Within ML-r2SCAN, quasi-harmonic to first order, Rh4AsTe3 (P63/mmc) is found to have a r²SCAN orientation-averaged coefficient of linear thermal expansion at 300 K of 13.0 ×10⁻⁶ K⁻¹.
Ba4HfHPdAu (P4/nmm) was studied in ML-r²SCAN, where its direction-averaged coefficient of linear thermal expansion (CLTE) at 300 K equals 16.4 ×10⁻⁶ K⁻¹.
Within ML-r2SCAN, quasi-harmonic to first order, WIrBe (Ima2) is found to have a r²SCAN orientation-averaged coefficient of linear thermal expansion at 300 K of 6.1 ×10⁻⁶ K⁻¹.
Na3WO3N (Pmn21) was studied in ML-r²SCAN, where its direction-averaged coefficient of linear thermal expansion (CLTE) at 300 K equals 17.2 ×10⁻⁶ K⁻¹.
Mg2Pd4Al3 (C2/m) was studied in ML-r2SCAN, quasi-harmonic to first order, where its r²SCAN orientation-averaged coefficient of linear thermal expansion at 300 K equals 14.0 ×10⁻⁶ K⁻¹.
Within ML-r2SCAN, quasi-harmonic to first order, Ta4Ti2Mn2W3 (Pbam) is found to have a r²SCAN orientation-averaged coefficient of linear thermal expansion at 300 K of 6.2 ×10⁻⁶ K⁻¹.
Within ML-r²SCAN, S7N (P-43m) is found to have a direction-averaged coefficient of linear thermal expansion (CLTE) at 300 K of 25.5 ×10⁻⁶ K⁻¹.
AlBC (P-6m2) was studied in ML-r2SCAN, quasi-harmonic to first order, where its r²SCAN orientation-averaged coefficient of linear thermal expansion at 300 K equals 6.4 ×10⁻⁶ K⁻¹.
Within ML-r2SCAN, quasi-harmonic to first order, Co3Ni2 (I4/mmm) is found to have a r²SCAN orientation-averaged coefficient of linear thermal expansion at 300 K of 11.4 ×10⁻⁶ K⁻¹.
Within ML-r²SCAN, MoHf3 (Pmmn) is found to have a direction-averaged coefficient of linear thermal expansion (CLTE) at 300 K of 6.7 ×10⁻⁶ K⁻¹.
Within ML-r2SCAN+U, CuPb3O3 (Pc) is found to have a direction-averaged coefficient of linear thermal expansion (CLTE) at 300 K of 13.4 ×10⁻⁶ K⁻¹.
Al7BN8 (Cm) was studied in ML-r2SCAN, quasi-harmonic to first order, where its r²SCAN orientation-averaged coefficient of linear thermal expansion at 300 K equals 3.7 ×10⁻⁶ K⁻¹.
SiCa (Fm-3m) was studied in ML-r²SCAN, where its direction-averaged coefficient of linear thermal expansion (CLTE) at 300 K equals 13.7 ×10⁻⁶ K⁻¹.
Cs2Na2AcPF12 (P212121) was studied in ML-r²SCAN, where its direction-averaged coefficient of linear thermal expansion (CLTE) at 300 K equals 27.6 ×10⁻⁶ K⁻¹.
Y2InC (P63/mmc) was studied in ML-r²SCAN, where its direction-averaged coefficient of linear thermal expansion (CLTE) at 300 K equals 10.1 ×10⁻⁶ K⁻¹.
Within ML-r2SCAN, quasi-harmonic to first order, CaAlO(BO3) (Pnma) is found to have a r²SCAN orientation-averaged coefficient of linear thermal expansion at 300 K of 8.5 ×10⁻⁶ K⁻¹.
WNiSi (Pnma) was studied in ML-r2SCAN, quasi-harmonic to first order, where its r²SCAN orientation-averaged coefficient of linear thermal expansion at 300 K equals 7.3 ×10⁻⁶ K⁻¹.
Ta6Cu8Mn15 (Fm-3m) was studied in ML-r2SCAN, quasi-harmonic to first order, where its r²SCAN orientation-averaged coefficient of linear thermal expansion at 300 K equals 11.0 ×10⁻⁶ K⁻¹.
MnV4 (Cmmm) was studied in ML-r2SCAN, quasi-harmonic to first order, where its r²SCAN orientation-averaged coefficient of linear thermal expansion at 300 K equals 9.6 ×10⁻⁶ K⁻¹.
Within ML-r2SCAN, quasi-harmonic to first order, In16Sb15Te (I-43m) is found to have a r²SCAN orientation-averaged coefficient of linear thermal expansion at 300 K of 6.2 ×10⁻⁶ K⁻¹.
K3Ag2HgPd4F21 (P1) was studied in ML-r2SCAN, quasi-harmonic to first order, where its r²SCAN orientation-averaged coefficient of linear thermal expansion at 300 K equals 21.6 ×10⁻⁶ K⁻¹.
Co2FeIn (Cmcm) was studied in ML-r²SCAN, where its direction-averaged coefficient of linear thermal expansion (CLTE) at 300 K equals 13.3 ×10⁻⁶ K⁻¹.
Hf2SiN (P63/mmc) was studied in ML-r2SCAN, quasi-harmonic to first order, where its r²SCAN orientation-averaged coefficient of linear thermal expansion at 300 K equals 7.6 ×10⁻⁶ K⁻¹.
Within ML-r2SCAN+rVV10, zinc-blende aluminum antimonide is found to have a direction-averaged coefficient of linear thermal expansion (CLTE) at 300 K of 4.4 ×10⁻⁶ K⁻¹.